# Learned estimates of DFT results for known or invented materials

| Crystal | Space group | System | Functional | Result |
|---|---|---|---|---|
| Mn3Rh4Sn | Fmmm | (0 3 1) slab | ML-DFT (r2SCAN) | CO adsorption energy (r2SCAN) -2.09 eV |
| Ca2Cu10AgMg11 | P4/mmm | (100) surface | ML-RPBE | *OOH adsorption energy ΔE from RPBE 1.90 eV |
| YCrB4 | Cmmm | (1 0 2) slab | ML-DFT (r2SCAN) | E_ads(H) from r2SCAN -1.28 eV |
| Ac2TeSe | I41/amd | (1 0 1) slab | ML-RPBE | *CO adsorption energy ΔE from RPBE -0.96 eV |
| Y3Nb7AgPd23 | P-42m | (201) surface | ML-RPBE | E_ads(H) from RPBE -0.54 eV |
| CuZnLaSe3 | P21 | (0 1 0) slab | ML-RPBE | *OH adsorption energy ΔE from RPBE 0.47 eV |
| YCoGa | Pnma | (1 0 1) slab | an ML model of the study of adsorption in HSE06 (starting from r2SCAN+rVV10's structures) | HSE06 ΔE_ads(S) -2.90 eV |
| Ni24Cu5 | I-43m | (1 1 0) slab | ML-DFT (r2SCAN) | CH3 adsorption energy (r2SCAN) 0.25 eV |
| SrPd3P | P4mm | (0 0 1) slab | an ML model of the study of adsorption in HSE06+D4 (starting from r2SCAN's structures) | HSE06-D4 adsorption energy of COOH -1.83 eV |
| Hf3Ti2N5 | Cmcm | (150) surface | ML-RPBE | E_ads(O) from RPBE -1.88 eV |
| Co13Se3Ge2 | P-6m2 | (10-10) slab | ML-RPBE | E_ads(Cl) from RPBE -0.76 eV |
| MnB4 | Pnnm | (1 0 0) slab | ML-DFT (r2SCAN) | E_ads(Cl) from r2SCAN -1.75 eV |
| ZrHf5C6 | C2/m | (1 3 1) slab | ML-DFT (r2SCAN) | E_ads(Cl) from r2SCAN -1.21 eV |
| MoSiGe | P3212 | (0001) slab | ML-DFT (r2SCAN) | OOH adsorption energy (r2SCAN) 2.73 eV |
| Cu4NiS4 | I-42m | (1 0 2) slab | ML-RPBE | E_ads(O) from RPBE 1.86 eV |
| Tm2Ga3CoSnPt | C2/m | (1 1 -2) slab | ML-RPBE | *CO adsorption energy ΔE from RPBE -1.64 eV |
| Ra6MgZn2P6 | C2/m | (0 0 1) slab | an ML model of the study of adsorption in HSE06 (starting from r2SCAN's structures) | HSE06 ΔE_ads(H) 0.11 eV |
| Ti6AuSb2 | P-62m | (10-10) surface | ML-RPBE | E_ads(O) from RPBE -3.32 eV |
| EuNiN2 | Amm2 | (1 0 0) slab | an ML model of the study of adsorption in HSE06 (starting from r2SCAN's structures) | energy of adsorption of OH from the Heyd–Scuseria–Ernzerhof (HSE06) functional -0.77 eV |
| SrRu2B2 | Fddd | (111) surface | ML-RPBE | E_ads(H) from RPBE -0.74 eV |
| Ba2CuAsP | C2/m | (0 0 1) slab | ML-RPBE | E_ads(H) from RPBE -0.03 eV |
| Ge2SiS6 | Cmcm | (1 1 0) slab | an ML model of the study of adsorption in HSE06 (starting from r2SCAN+rVV10's structures) | energy of adsorption of CO from the Heyd–Scuseria–Ernzerhof (HSE06) functional -0.13 eV |
| Th2Ir2Si | C2/c | (1 0 1) slab | an ML model of the study of adsorption in HSE06 (starting from r2SCAN+rVV10's structures) | energy of adsorption of CO from the Heyd–Scuseria–Ernzerhof (HSE06) functional -2.05 eV |
| Au3Ga2Sn | Pmma | (0 0 1) slab | ML-RPBE | E_ads(O) from RPBE 1.06 eV |